Surrogate-model predictions

At the ML-predicted r²SCAN+rVV10 level, the TaIr3(100) [Pm-3m]/YIr2(111) [Fd-3m] interface shows a work per unit area to separate the interface into two free surfaces of 4.44 J m⁻². According to ML-predicted r²SCAN+rVV10, R-3m Ti8C5(01-12) on Cmcm Zr3AlN(021) has a work per unit area to separate the interface into two free surfaces of 3.37 J m⁻². According to ML-predicted r²SCAN+rVV10, Fm-3m Ir(111) on Fm-3m Co2MnGa(111) has a work per unit area to separate the interface into two free surfaces of 5.39 J m⁻². At the ML-predicted r²SCAN+rVV10 level, bismuth(0001)/PdCoO2(01−12) (remark: this method has passed no lab check, and failed one on pairs that react) shows a reversible work per unit area to separate the interface into two free surfaces of 0.76 J m⁻². According to ML-predicted r²SCAN+rVV10, the lithium niobite (0001) [P63/mmc]/tin tungstate (010) [Pnna] interface has a work per unit area to separate the interface into two free surfaces of 1.23 J m⁻². According to ML-predicted r²SCAN+rVV10, the silver aluminum selenide (101) [I-42d]/Ba2ZnBi2(110) [Ibam] interface has a work per unit area to separate the interface into two free surfaces of 0.72 J m⁻². According to ML-predicted r²SCAN+rVV10, iron(110)/ruthenium dioxide (101) (remark: this method has passed no lab check, and failed one on pairs that react) has a reversible work per unit area to separate the interface into two free surfaces of 3.77 J m⁻². According to ML-predicted r²SCAN+rVV10, the dicobalt boride (101) [I4/mcm]/strontium indate (001) [Pnma] interface (remark: this method failed a lab check: work of separation) has a work per unit area to separate the interface into two free surfaces of 1.58 J m⁻². According to ML-predicted r²SCAN+rVV10, Pnma Sb2Se3(101) on P4mm PbTiO3(100) has a work per unit area to separate the interface into two free surfaces of 0.32 J m⁻². According to ML-predicted r²SCAN+rVV10, the nickel disilicide (111) [Fm-3m]/NbIr(110) [P4/mmm] interface has a work per unit area to separate the interface into two free surfaces of 3.87 J m⁻². According to ML-predicted r²SCAN+rVV10, the bismuth sulfide (100) [Pnma]/zinc tin phosphide (110) [I-42d] interface has a work per unit area to separate the interface into two free surfaces of 0.49 J m⁻². At the ML-predicted r²SCAN+rVV10 level, the Ti2AlN(0001) [P63/mmc]/lithium(110) [Im-3m] interface shows a work per unit area to separate the interface into two free surfaces of 2.21 J m⁻². At the ML-predicted r²SCAN+rVV10 level, the Co2Al9(011) [P21/c]/hafnium(10-11) [P63/mmc] interface shows a work per unit area to separate the interface into two free surfaces of 3.72 J m⁻². At the ML-predicted r²SCAN+rVV10 level, the magnesium sulfide (100) [Fm-3m]/YCuO2(10-10) [P63/mmc] interface shows a work per unit area to separate the interface into two free surfaces of 1.43 J m⁻². At the ML-predicted r²SCAN+rVV10 level, lead(001)/magnesium oxide (001) (remark: this method failed a lab check: a work of adhesion's change between two substrates) shows a reversible work per unit area to separate the interface into two free surfaces of 0.38 J m⁻². At the ML-predicted r²SCAN+rVV10 level, the YGe(111) [Cmcm]/ruthenium monosilicide (110) [P213] interface (remark: this method failed a lab check: work of separation) shows a work per unit area to separate the interface into two free surfaces of 2.67 J m⁻². At the ML-predicted r²SCAN+rVV10 level, the trititanium aluminide (10-10) [P63/mmc]/iron(111) [Im-3m] interface shows a work per unit area to separate the interface into two free surfaces of 4.54 J m⁻². At the ML-predicted r²SCAN+rVV10 level, the terbium(0001) [P63/mmc]/HoHg(111) [Pm-3m] interface shows a work per unit area to separate the interface into two free surfaces of 2.43 J m⁻². According to ML-predicted r²SCAN+rVV10, the zirconium(10-11) [P63/mmc]/osmium(0001) [P63/mmc] interface has a work per unit area to separate the interface into two free surfaces of 5.15 J m⁻². At the ML-predicted r²SCAN+rVV10 level, the calcium fluoride (111) [Fm-3m]/cadmium oxide (100) [Fm-3m] interface shows a work per unit area to separate the interface into two free surfaces of 0.65 J m⁻². At the ML-predicted r²SCAN+rVV10 level, Fm-3m PtIn2(110) on Pnnm CaCl2(110) (remark: this method failed a lab check: work of separation) shows a work per unit area to separate the interface into two free surfaces of 0.35 J m⁻². At the ML-predicted r²SCAN+rVV10 level, the Ca3PN(100) [Pm-3m]/tin selenide (010) [Cmcm] interface shows a work per unit area to separate the interface into two free surfaces of 0.9 J m⁻². At the ML-predicted r²SCAN+rVV10 level, Pm-3n Nb3Sn(100) on R-3 SbI3(0001) (remark: this method failed a lab check: work of separation) shows a work per unit area to separate the interface into two free surfaces of 1.51 J m⁻². According to ML-predicted r²SCAN+rVV10, the cesium oxide (0001) [R-3m]/boron nitride (0001) [P63/mmc] interface has a work per unit area to separate the interface into two free surfaces of 0.28 J m⁻². At the ML-predicted r²SCAN+rVV10 level, P63/mcm Y5Si3(10-10) on Fm-3m Au(100) shows a work per unit area to separate the interface into two free surfaces of 3.33 J m⁻². At the ML-predicted r²SCAN+rVV10 level, the silicon(100) [Fd-3m]/La2TiO5(001) [Pnma] interface shows a work per unit area to separate the interface into two free surfaces of 1.96 J m⁻². According to ML-predicted r²SCAN+rVV10, the MnGa(001) [P4/mmm]/neodymium oxide (01-11) [P-3m1] interface (remark: this method failed a lab check: work of separation) has a work per unit area to separate the interface into two free surfaces of 1.38 J m⁻². At the ML-predicted r²SCAN+rVV10 level, the LaCd(110) [Pm-3m]/sodium oxide (110) [Fm-3m] interface (remark: this method failed a lab check: work of separation) shows a work per unit area to separate the interface into two free surfaces of 1.88 J m⁻². At the ML-predicted r²SCAN+rVV10 level, Pm-3m ErMg(111) on Fd-3m Ge(111) (remark: this method failed a lab check: work of separation) shows a work per unit area to separate the interface into two free surfaces of 2.65 J m⁻². At the ML-predicted r²SCAN+rVV10 level, the Ba3As2O8(01-12) [R-3m]/lanthanum copper oxysulfide (102) [P4/nmm] interface shows a work per unit area to separate the interface into two free surfaces of 1 J m⁻². At the ML-predicted r²SCAN+rVV10 level, R-3m RbSmS2(10-14) on P-3m1 Mg3Sb2(10-11) shows a work per unit area to separate the interface into two free surfaces of 0.73 J m⁻². At the ML-predicted r²SCAN+rVV10 level, the molybdenum ditelluride (0001) [P63/mmc]/InSiTe3(0001) [P-31m] interface shows a work per unit area to separate the interface into two free surfaces of 0.31 J m⁻².